{"compound": "germanium-tellurium-sulfur glass (22 at.% Ge, 59 at.% Te and 19 at.% S)", "method": "ML-DFT (r2SCAN)", "remark": "a learned potential made the glass", "static dielectric constant": 20.5}
{"compound": "silicon-antimony-tellurium-selenium glass (11 at.% Si, 5 at.% Sb, 68 at.% Te and 16 at.% Se)", "method": "an ML model of a learned potential", "density [g/cm³]": 5.10}
{"compound": "Si18.1Sr15.5Y9.5O38.7N18.2 glass", "method": "an ML model of a learned potential", "density [g/cm³]": 4.00}
{"compound": "tetragonal Ba2Cu3AgAs4", "space_group": "P-4m2", "method": "ML-DFT (r2SCAN)", "bulk modulus [GPa]": 73}
{"compound": "amorphous Hf86Fe14 oxynitride with 41% N", "method": "ML-DFT (r2SCAN)", "remark": "a learned potential made the glass", "static dielectric constant": 23.7}
{"compound": "copper(001)–strontium fluoride (111) (fluorite type) interface", "method": "ML-r²SCAN+rVV10 with HSE06 band edges", "electron barrier [eV]": 3.39}
{"compound": "germanium-arsenic-sulfur glass (60 at.% Ge, 11 at.% As and 29 at.% S)", "method": "ML-r²SCAN+rVV10", "remark": "a learned potential made the glass", "formation energy [eV/atom]": -0.01}
{"compound": "tetragonal Ho4ScAlZn3S12", "space_group": "I-4m2", "method": "ML-DFT (r2SCAN)", "electronic permittivity": 6.42}
{"compound": "cubic TaFeAs", "space_group": "F-43m", "method": "ML-DFT (r2SCAN)", "mean lattice thermal conductivity with one isotope of each element at 300 K by the Boltzmann equation in r2SCAN [W/(m K)]": 33}
{"compound": "orthorhombic PmCu", "space_group": "Cmcm", "system": "neutral vacancy on the Pm sublattice (V_Pm), under promethium-rich conditions", "method": "ML-DFT (r2SCAN)", "formation energy [eV]": 2.53}
{"compound": "trigonal ZnBe5Te6(0001) slab", "space_group": "P3m1", "system": "from the bulk band edges", "method": "ML-DFT (r2SCAN)", "ionization energy [eV]": 4.97}
{"compound": "amorphous As55Al45 oxide", "method": "ML-DFT (r2SCAN)", "remark": "a learned potential made the glass", "static dielectric constant": 7.6}
{"compound": "Fm-3m Pt(111) on P42/mnm IrO2(101)", "method": "ML-r²SCAN+rVV10", "remark": "this method failed a lab check", "work of separation [J/m²]": 2.64}
{"compound": "CeLaPaO6", "space_group": "Cmmm", "method": "ML-DFT (r2SCAN)", "estimated band gap [eV]": 2.13}
{"compound": "4H-SiC/amorphous MgN0.1O0.86 interface", "method": "ML-r²SCAN with hybrid band edges", "remark": "a learned potential made the glass; this method failed a lab check", "electron barrier [eV]": -0.79}
{"compound": "niobium-silicon-tellurium glass (17 at.% Nb, 49 at.% Si and 34 at.% Te)", "method": "ML-r²SCAN+rVV10", "remark": "a learned potential made the glass", "formation energy [eV/atom]": -0.04}